{"formula": "a-As41Se15S44 (at.%)", "xc": "an ML model of a learned potential", "density [g/cm³]": 3.34}
{"formula": "amorphous As37Se45Te18", "xc": "an ML model of a learned potential", "density [g/cm³]": 4.58}
{"formula": "a-Ga42Ge12Se46 (at.%)", "xc": "an ML model of a learned potential", "density [g/cm³]": 4.65}
{"formula": "a-Ge9B19S72 (at.%)", "xc": "an ML model of a learned potential", "density [g/cm³]": 2.02}